Compound & Symmetry & Theory & Predicted band gap with spin-orbit coupling [eV] \\
\hline
Ba2In2MgSr & Pmc21, orthorhombic & ML-r2SCAN & 0.00 \\
Ca12FGe4KO26S2 & R3m, rhombohedral & ML-HSE06 & 5.41 \\
Ba2GeNi4Sn3 & P-4m2, tetragonal & ML-r2SCAN & 0.00 \\
GaNi5 & Cmmm, orthorhombic & ML-r2SCAN & 0.00 \\
AcIS & P21/c, monoclinic & ML-r2SCAN+rVV10 & 3.31 \\
Zr5Ti5Al3In3P2 & C2/m & ML-r2SCAN & 0.00 \\
CaGe2Ir2 & P4/nmm, tetragonal & ML-r2SCAN & 0.00 \\
Cd12Li2Se2Te13 & P1, triclinic & ML-HSE06 & 1.21 \\